Learned estimates of DFT results for known or invented materials:

BaRhCu₂ in R3m, No. 160 by ML-DFT (r2SCAN) → estimated Eg 0.00 eV
MgAlTaOx glass (Mg:Al:Ta = 44:33:23) by ML-hybrid DFT (HSE06) (remark: a learned potential made the glass) → estimated gap with tail states 5.09 eV
Pt₂In₃ in P3̄m1, No. 164, paired In-on-Pt and Pt-on-In antisites, charge: 0 by ML-DFT (r2SCAN) → energy cost of swapping two nearby atoms 2.23 eV
CaTi₃ZnGe₃O₁₆ in Amm2, No. 38 by ML-r²SCAN+U → estimated Eg 1.89 eV
CoNi₅Ge₃ in Fmmm, No. 69 by ML-DFT (r2SCAN) → formation energy from the elements -0.15 eV per atom
tetragonal zirconia-structured HfO₂(001)/Cd(0001) interface by ML-r²SCAN+rVV10 (remark: this method failed a lab check) → W_sep 0.46 J/m2
Ba₂SiAu₄Ga₃ in P4̄m2, No. 115 by ML-DFT (r2SCAN) → formation energy from the elements -0.58 eV per atom
Ca₂Ba₄AgSn₃ in P4̄m2, No. 115 by ML-DFT (r2SCAN) → formation energy from the elements -0.64 eV per atom
Tm₅GaTe₄(001) slab in C2/m, No. 12 by ML-DFT (r2SCAN) → surface energy γ 0.75 J/m2
Ti2Be2Ga in P4/mbm, (201) surface by ML-DFT (r2SCAN) → work function φ 4.38 eV
Sr2YNbO6 in P21/c, (011) surface by ML-r²SCAN+rVV10 → surface energy γ 1.44 J/m2
CaPt4Sb12 in Im-3 by ML-DFT (r2SCAN) → average linear thermal expansivity at T = 300 K 11.4 10⁻⁶/K
tetragonal Ga₂AsP(100) [zincblende (110)]/cubic BaSe(100) by ML-r²SCAN+rVV10 with HSE06 band edges → Ev(Ga₂AsP) - Ev(BaSe) 0.83 eV
Hf₆Zr₄Si₂Tc₅ in Im3̄m, No. 229 by ML-DFT (r2SCAN) → estimated Eg 0.00 eV
junction between In₀.₁₈₇₅Al₀.₁₂₅Ga₀.₆₈₇₅As and Al₀.₃₇₅Ga₀.₆₂₅As₀.₈₇₅Sb₀.₁₂₅, (001) orientation, at the in-plane lattice constant of InP by ML-HSE06 + SOC (remark: this method failed a lab check) → Ev(In₀.₁₈₇₅Al₀.₁₂₅Ga₀.₆₈₇₅As) - Ev(Al₀.₃₇₅Ga₀.₆₂₅As₀.₈₇₅Sb₀.₁₂₅) -0.02 eV
1L-arsenene supported on VN(100) by ML-r²SCAN+rVV10 → ideal work of separation (unrelaxed) 0.66 J/m2
Sb in R-3m, dilute Mn solute by ML-r²SCAN+rVV10 → solution enthalpy referenced to the pure solute element 0.63 eV
Ag₅PS₄ in Cmc2₁, No. 36 by ML-DFT (r2SCAN) → low-frequency dielectric constant 13.9
V₃Ni(111) slab in Pm3̄n, No. 223 by ML-DFT (r2SCAN) → work function φ 3.92 eV
Ni₃Sn₄/diamond(110) interface by ML-r²SCAN with HSE06 band edges (remark: this method failed a lab check) → Schottky barrier Φn 4.22 eV
Si₃Pd₂Hg in P4/mmm, No. 123 by ML-DFT (r2SCAN) → rigidity modulus 27.2 GPa
TaNbZrP in P2₁/m, No. 11 by ML-DFT (r2SCAN) → rigidity modulus 94 GPa
F-43m GaN(100) on I4/mmm Ba2SnO4(001) by ML-r²SCAN+rVV10 with HSE06 band edges → Ev(GaN) - Ev(Ba₂SnO₄) 1.90 eV
F₂Ag₃(110) slab in P4/mmm, No. 123 by ML-DFT (r2SCAN) → surface energy γ 0.54 J/m2
BaSr2Zn in I4/mmm by ML-DFT (r2SCAN) → K0 15.3 GPa
junction between AlₓGa₁₋ₓAs (x = 0.3125) and Zn₀.₆₈₇₅Mg₀.₃₁₂₅Se₀.₅₆₂₅Te₀.₄₃₇₅, (001) orientation, at the in-plane lattice constant of Hg₀.₄₃₇₅Cd₀.₅₆₂₅S by ML-HSE06 + SOC (remark: this method failed a lab check) → Ec(Zn₀.₆₈₇₅Mg₀.₃₁₂₅Se₀.₅₆₂₅Te₀.₄₃₇₅) - Ec(Al₀.₃₁₂₅Ga₀.₆₈₇₅As) 0.37 eV
BaMg₃Zr₄O₁₂ in Pm, No. 6 by ML-hybrid DFT (HSE06) → electronic contribution to the dielectric constant 3.95
Si₃Pd₃NF₂₇ in Cm, No. 8 by ML-r²SCAN+rVV10 → formation energy from the elements -2.13 eV per atom
bcc W(100)/hexagonal TaSi₂(0001) stack, lattice match 2 by ML-r²SCAN+rVV10 (remark: this method failed a lab check) → W_sep 5.67 J/m2
orthorhombic Al₄CO₄(010)/monoclinic Pb₂O₃(101̄) by ML-r²SCAN+rVV10 with HSE06 band edges → Ev(Al₄CO₄) - Ev(Pb₂O₃) -0.67 eV
junction between KₓAg₁₋ₓNbO₃ (x = 0.5) and LaGaO₃, (001) orientation, at the in-plane lattice constant of Sr₀.₅Ca₀.₅HfO₃ by an ML model of a dielectric-dependent hybrid + SOC (remark: this method failed a lab check) → Ec(LaGaO₃) - Ec(K₀.₅Ag₀.₅NbO₃) 2.34 eV
Zr(0001) on Ti-ended PbTiO3(100) (tetragonal perovskite structure) by ML-r²SCAN+rVV10 with HSE06 band edges → Schottky barrier Φn 0.26 eV